compound & theory & remark & result \\
\hline
AuHf–a-ZrO$_2$ interface & ML-DFT-r2SCAN & a learned potential made the glass & unrelaxed work of separation 3.51 J/m² \\
Pb(001)/lithium niobate-structured LiTaO$_3$(10$\bar{1}$0) & ML-r²SCAN+rVV10 & this method failed a lab check & work of separation (WoS) 0.31 J/m² \\